Machine-learning estimates, not calculations

crystal & symmetry & system & theory & remark & result \\
\hline
SrTiO3 & - & Cl(i) [+3], tetragonal & estimated HSE06 & - & migration barrier 1.92 eV \\
monoclinic HfO2 & - & vacancy of O next to interstitial Fe & ML-estimated HSE06 & shallow levels aren't counted & ε(+2/+1) above the valence band maximum 3.64 eV \\
cubic Sc2O3 & Ia-3 & P_O substitution paired with a Li atom at an interstitial site & surrogate HSE06 & - & energy released by the reaction P_O(-1) + Li_i(-1) → P_O–Li_i(-2) 0.28 eV \\
GaN & P63mc & P on interstitial sites in charge state +5, wurtzite & ML-estimated r2SCAN & - & long-range migration barrier 2.42 eV \\
GaSb & F-43m & P migration by the interstitial mechanism, zinc-blende, charge +1 & ML-r2SCAN & - & long-range migration barrier 0.61 eV \\
β-Ga2O3 & - & P in place of one O atom beside a N atom occupying an O site & ML-HSE06 & - & binding energy for E_F pinned at mid-gap 1.91 eV \\
TiC & Fm-3m & hydrogen hopping via vacancies, rock-salt, on C's site, paired with a vacancy of C & ML-predicted r2SCAN & - & energy barrier for diffusion (excluding formation) 2.78 eV \\
zincite (ZnO) & - & 1NN complex of the Si-on-O substitution with one H atom in an interstitial position & ML-predicted HSE06 & shallow levels aren't counted & +5/+3 thermodynamic level (from VBM) 0.13 eV \\
diamond & - & N on the C sublattice and the O_C substitutional defect side by side & ML-predicted HSE06 & - & neutral-state association energy 3.74 eV \\
zinc-blende SiGe & - & one In atom in place of a host Si atom as a nearest neighbour of substitutional Sn on the Si site, an ordered alloy & ML-HSE06 & - & association energy for In_Si(-1) + Sn_Si(0) → In_Si–Sn_Si(-1) -0.08 eV \\
α-SnO & P4/nmm & C_Sn-Sr_Sn complex & ML-HSE06 & - & reaction energy gain for C_Sn(0) + Sr_Sn(0) → C_Sn–Sr_Sn(0) 0.57 eV \\
zinc-blende CdTe & F-43m & substitutional C on the Cd sublattice paired with Sr at a Cd site & ML-predicted HSE06 & - & association energy for C_Cd(+2) + Sr_Cd(0) → C_Cd–Sr_Cd(+2) 0.35 eV \\
zinc-blende ZnTe & - & vacancy-mediated Ta_Zn (V_Zn partner), q = -2 & ML-estimated HSE06 & - & hopping barrier for long-range diffusion 1.64 eV \\
Si2N2O & - & S_N with a neighbouring V_N, q = +4, orthorhombic & ML-predicted r2SCAN & - & diffusion barrier 3.48 eV \\
germanium & - & first-neighbour pair formed by the Cr_i defect and the Sb-on-Ge substitution & ML-predicted HSE06 & - & E_B (neutral) 0.15 eV \\
wurtzite BeO & - & interstitial H adjacent to a single Cu interstitial & estimated HSE06 & - & complex binding energy with E_F at the conduction band's bottom -0.18 eV \\
corundum (Al2O3) & - & interstitial Cl atom immediately neighbouring the Cu_Al substitutional defect & ML-HSE06 & shallow levels aren't counted & 0/-1 level, VBM-referenced 3.28 eV \\
bixbyite In2O3 & - & complex of an interstitial Cl atom and a single Zn atom replacing In at nearest-neighbour separation & ML-predicted HSE06 & shallow levels aren't counted & distance of the +1/0 level below the conduction band 2.1 eV \\
Co & P63/mmc & Br(Co) diffusing via V(Co), hcp & estimated r2SCAN & - & activation energy for migration 0.88 eV \\
monoclinic ZrO2 & P21/c & B_Zr substitutional defect directly beside the La_Zr substitutional defect & estimated HSE06 & - & energy released by the reaction B_Zr(0) + La_Zr(0) → B_Zr–La_Zr(0) 1.89 eV \\
HfZrO4 & Pc & O vacancy and Al occupying one Zr site side by side, an ordered alloy & ML-estimated HSE06 & shallow levels aren't counted & +2/+1 transition level relative to the CBM (downward) 4.91 eV \\
α-quartz SiO2 & - & nearest-neighbor pair of fluorine substituting for oxygen and beryllium replacing a silicon atom & estimated HSE06 & - & pair binding energy (Be_Si(-2) + F_O(+1) → Be_Si–F_O(-1)) 4.44 eV \\
bixbyite Y2O3 & - & Se_O-Co_i pair & ML-predicted HSE06 & - & association energy for Se_O(0) + Co_i(+1) → Se_O–Co_i(+1) 0.33 eV \\
2H-WS2 & P63/mmc & Cd atom occupying a W site beside substitutional C on the W sublattice & ML-estimated HSE06 & - & energy released by the reaction C_W(-1) + Cd_W(-2) → C_W–Cd_W(-3) 0.07 eV \\